Surrogate-model predictions for materials that may not exist (not calculations)

formula  space group  functional  T_lum (film thickness 10 nm) [%]
SrPdAl₅  No. 123  ML-r2SCAN meta-GGA  17.7
ZrNiMn₂  No. 63  ML-r2SCAN meta-GGA  20.7
PtGeSi  No. 216  ML-r2SCAN meta-GGA  33.0
Dy₂CoS  No. 63  ML-r2SCAN meta-GGA  35.1
VNi6Pt  P-6m2  ML-r2SCAN meta-GGA  13.8
ZrFeCo4  F-43m  ML-r2SCAN meta-GGA  19.2
Sc4PdGaTi2  P-3m1  ML-r2SCAN meta-GGA  28.5
Dy₂Zn₆InGa₅Ni₄  No. 21  ML-r2SCAN meta-GGA  22.1
Sr₆Au₂Ga  No. 69  ML-r2SCAN+rVV10  52.3
Yb₂Nb₈FeSb₄As₂  No. 129  ML-r2SCAN meta-GGA  23.4
Mg3Ni2Sb4  C2/m  ML-r2SCAN meta-GGA  28.3
InAuAl₄Pt₂  No. 166  ML-r2SCAN meta-GGA  31.1
Ca₂Mn₃PtNi₄  No. 115  ML-r2SCAN meta-GGA  26.3
Y3Sc3FeCo7Pt3  Cmcm  ML-r2SCAN meta-GGA  22.0
Sm₃YZn₁₂Ru₂  No. 187  ML-r2SCAN meta-GGA  23.8
LaSc₂Ru₂In₃  No. 38  ML-r2SCAN meta-GGA  23.8
Cu₄Au₅Pt  No. 109  ML-r2SCAN meta-GGA  33.9
Sc₃IrSn₃Ge₂  No. 189  ML-r2SCAN meta-GGA  21.0
NbFe8SnB7Au  Pm  ML-r2SCAN meta-GGA  21.7
Pt₆RuGa  No. 123  ML-r2SCAN meta-GGA  13.2
Cu3Si2Pt5Au  P-1  ML-r2SCAN meta-GGA  26.4
LaYIr  No. 62  ML-r2SCAN meta-GGA  33.3
TiNiRhAl  No. 216  ML-r2SCAN meta-GGA  25.8
La₃InMg  No. 12  ML-r2SCAN+rVV10  21.6